## Ba2La3Cu9Ru18 (space group R3)
ML-r2SCAN results
formation energy with spin-orbit coupling: -0.01 eV/atom

## Sr2Cu4Ga3Sn (space group P-4m2)
ML-r2SCAN results
formation energy with spin-orbit coupling: -0.31 eV/atom